## K3NbSe4 [Pnma], Fe on Nb's site
ML-HSE06 results
remark: further charges may be stable
E(0/−) - E$_{VBM}$: 1.04 eV